the junction between In<sub>0.25</sub>Ga<sub>0.75</sub>As<sub>0.3125</sub>Sb<sub>0.6875</sub> and InAs<sub>0.125</sub>P<sub>0.875</sub>, (001) orientation, at the in-plane lattice constant of GaSb was studied in ML-HSE06 + spin-orbit coupling (remark: this method failed a lab check), where its valence band lineup (In<sub>0.25</sub>Ga<sub>0.75</sub>As<sub>0.3125</sub>Sb<sub>0.6875</sub> measured from InAs<sub>0.125</sub>P<sub>0.875</sub>) equals 0.66 eV.

Within ML-DD-r2SCANH with spin-orbit coupling, Mg1 Pb4 S5 [Pmmn, no. 59] is found to have a predicted electronic band gap of 1.05 eV.

Within ML-r2SCAN+rVV10 with HSE06 band edges, a Na(110)/rock salt-type MgO(001) stack is found to have a φ<sub>Bn</sub> of 2.47 eV.

LiBa2ScO4 [P4/mmm] was studied in ML-r2SCAN+U (remark: without LO-TO splitting), where its ω<sub>max</sub>(Γ) equals 628 cm⁻¹.

Within ML-DFT (r2SCAN), Co1 O2 Rb1(010) surface [P-1, no. 2] is found to have an ionisation energy of 2.87 eV.

Within ML-DFT (r2SCAN), a-Al<sub>25.2</sub>Sc<sub>16.8</sub>O<sub>48.2</sub>N<sub>9.9</sub> (remark: a learned potential made the glass) is found to have a ΔE<sub>f</sub> of -2.96 eV atom⁻¹.

Within ML-DFT (r2SCAN), B2 Fe5 Ge2 Mn5 P2 Sc4(110) surface [C2/c, no. 15] is found to have a surface energy γ of 1.86 J/m2.

Li5 Pd3 S16 Ti3 [R-3m, no. 166] was studied in ML-DFT (r2SCAN), where its predicted electronic band gap equals 0.00 eV.

a-Hf-Si-Sc-O (cation ratio Hf:Si:Sc = 75:17:8) was studied in ML-r2SCAN with HSE06's shift (remark: a learned potential made the glass; this method failed a lab check), where its predicted band gap energy by the Tauc method equals 5.64 eV.

A Si dopant on a Ga site in Ga2 P4 Sr3 [C2/c, no. 15] was studied in ML-DD-RSH-CAM (remark: further charges may be stable), where its E(-/0) - E<sub>VBM</sub> equals 1.77 eV.

amorphous Si62Cu38 oxide was studied in ML-DFT (r2SCAN) (remark: a learned potential made the glass), where its ε(0) equals 5.74.

Within ML-DFT (r2SCAN), Cu1 Pt3 Rh1 [P2<sub>1</sub>/m, no. 11] is found to have a rigidity modulus of 80 GPa.